Estimated by a model fitted to DFT

We ran ML-estimated DFT-HSE06 on a Mg–Mg defect pair (Mg_Mo–Mg_Mo) in 2H-MoS2 and found that its association energy (positive means attraction) for neutral pair from neutral constituents is 1.48 eV.

When a Se–P defect pair (Se_O–P_Hf) in monoclinic HfO2 is calculated with ML-estimated DFT-HSE06, the association energy (positive means attraction) for P_Hf^• + Se_O^•••••• ⇌ (P_Hf–Se_O)^••••••• is 0.6 eV.

We ran ML-estimated DFT-HSE06 on Sn on Zr's site next to interstitial H in monoclinic ZrO2 [P21/c] and found that its association energy (positive means attraction) for Sn_Zr^× + H_i^• ⇌ (Sn_Zr–H_i)^• is 0.15 eV.

We ran ML-DFT-HSE06 on a Ge–Be defect pair (Ge_Si–Be_Si) in Si-I and found that its association energy (positive means attraction) for neutral pair from neutral constituents is -0.01 eV.